Compound, Symmetry, Theory, Remark, Result
"tungsten-nickel-silver metallic glass (67 at.% W, 22 at.% Ni and 11 at.% Ag)", -, ML-DFT (r2SCAN), a learned potential made the glass; the modulus is about 15% above a fully relaxed glass's, Young's modulus 173 GPa
As2Ir(211), P4/nbm, ML-DFT (r2SCAN), -, surface formation energy 1.3 J/m2
largely disordered BeZr/a-Al2O3 gate stack, -, ML-DFT (r2SCAN), a learned potential made the glass, W_sep (unrelaxed) 3.9 J/m2
ScAlN2 (110) [wurtzite (10-10)]/BaO (100) heterointerface, -, ML-r2SCAN+rVV10 with HSE06 band edges, -, valence band discontinuity ΔE_v (positive if higher in ScAlN2) 0.9 eV
C28H28CoI2O12, P-1, ML-r2SCAN+rVV10, -, m_e* 9 mₑ
CaZrO3/NaSbO3 on Ba0.5Sr0.5Sn0.25Ge0.75O3(001), -, an ML model of a dielectric-dependent hybrid with spin–orbit coupling, this method failed a lab check, valence band discontinuity ΔE_v (positive if higher in CaZrO3) 0.4 eV
CoAgSe2, P2_1/m, ML-DFT (r2SCAN), -, shear modulus 25 GPa
As (0001)/monolayer Sb2Te3, -, ML-r2SCAN+rVV10, -, W_ad (unrelaxed) 0.3 J/m2